ML-r2SCAN+rVV10 predicts that double-layer InSe2 (remark: this method failed a lab check) has a work of separation of 0.302 J/m^2.
ML-r2SCAN+rVV10 predicts that double-layer NbPtTe4 (remark: this method failed a lab check) has a work of separation of 0.375 J/m^2.
ML-r2SCAN+rVV10 gives double-layer Pb5S2I6 (remark: this method failed a lab check) a work of separation of 0.220 J/m^2.
ML-r2SCAN+rVV10 gives double-layer BiCl3 (remark: this method failed a lab check) a work of separation of 0.192 J/m^2.
ML-r2SCAN+rVV10 predicts that double-layer Bi2SeS2 (remark: this method failed a lab check) has a work of separation of 0.273 J/m^2.
ML-r2SCAN+rVV10 gives double-layer Sr2CuO2Br2 (remark: this method failed a lab check) a work of separation of 0.297 J/m^2.
ML-r2SCAN+rVV10 predicts that double-layer Nb2AuS4 (remark: this method failed a lab check) has a work of separation of 0.402 J/m^2.
ML-r2SCAN+rVV10 gives double-layer CuAlP2Se6 (remark: this method failed a lab check) a work of separation of 0.270 J/m^2.
ML-r2SCAN+rVV10 predicts that bilayer FeCoTe4 (remark: this method failed a lab check) has a work of separation of 0.566 J/m^2.
ML-r2SCAN+rVV10 predicts that double-layer ZrTeS (remark: this method failed a lab check) has a work of separation of 0.283 J/m^2.
ML-r2SCAN+rVV10 predicts that double-layer IrPtTe5 (remark: this method failed a lab check) has a work of separation of 0.639 J/m^2.
ML-r2SCAN+rVV10 predicts that double-layer CrBr3 (remark: this method failed a lab check) has a work of separation of 0.202 J/m^2.
ML-r2SCAN+rVV10 predicts that double-layer TaTe3 (remark: this method failed a lab check) has a work of separation of 0.404 J/m^2.
ML-r2SCAN+rVV10 gives double-layer NbRhTe4 (remark: this method failed a lab check) a work of separation of 0.367 J/m^2.
ML-r2SCAN+rVV10 predicts that double-layer InOCl (remark: this method failed a lab check) has a work of separation of 0.211 J/m^2.
ML-r2SCAN+rVV10 gives bilayer AgSeBr (remark: this method failed a lab check) a work of separation of 0.286 J/m^2.